Task: estimate the ML-HSE result for monoclinic thallium gold selenide (TlAuSe) in P2_1.
Answer: predicted band gap 0.86 eV

Task: estimate the ML-HSE result for CeZrSi2O8 in P4/nbm.
Answer: predicted band gap 3.23 eV

Q: What does ML-HSE give for orthorhombic Bi8U7CeLi8Se4S28 in Imma?
A: The predicted band gap is 2.03 eV.

Q: What does ML-DD-r2SCANH with spin-orbit coupling give for trigonal bismuth molybdenum oxide (Bi2MoO6) in P3m1?
A: The predicted band gap is 3.42 eV.

Task: estimate the ML-HSE result for monoclinic ruthenium silver fluoride (RuAgF5) in C2/c.
Answer: predicted band gap 2.38 eV

Task: estimate the ML-HSE result for Rb2VO3 in Cmcm.
Answer: predicted band gap 3.17 eV

Task: estimate the ML-HSE result for Mn2OTe in P4/nmm.
Answer: predicted band gap 1.55 eV

Task: estimate the ML-HSE result for triclinic Ti7Ba8Te3O29 in P-1.
Answer: predicted band gap 2.61 eV

Q: What does ML-HSE give for hexagonal LiGaPd4Ru18 intermetallic in P6_3mc?
A: The predicted band gap is 0.00 eV.

Q: What does ML-HSE give for monoclinic C12H14Br2AgN2 in P2_1/c?
A: The predicted band gap is 2.84 eV.

Q: What does ML-HSE give for monoclinic ZnDy4Te2S in P2/m (remark: 4f levels left out)?
A: The predicted band gap is 0.00 eV.

Task: estimate the ML-HSE result for monoclinic strontium yttrium silver sulfide (Sr2YAg5S6) in C2/m.
Answer: predicted band gap 2.21 eV